Neural-network predictions for real and hypothetical materials (not calculations).

With ML-DFT-r2SCAN, we obtain for Zr3NbZn2 (Cmmm) a plasma energy of 3.09 eV.